Surrogate-model predictions

Calculations on the Fe_Hf–C_O pair in monoclinic HfO2 (space group P2_1/c) with surrogate HSE06 yield a binding energy (positive if they attract) (between neutral defects) of 4.08 eV.